Surrogate-model predictions:

ML-r²SCAN run on Cu2TeSi (I-4m2) finished: heat of formation = 0.10 eV/atom
ML-r2SCAN+rVV10 run on orthorhombic BaMgS2 (No. 62) finished: heat of formation = -2.05 eV/atom
ML-r2SCAN+U run on monoclinic Y2NiSiO6 (No. 15) finished: heat of formation = -3.19 eV/atom
ML-r²SCAN run on tetragonal YZr3Ti8Zn9Pt3 (No. 123) finished: heat of formation = -0.47 eV/atom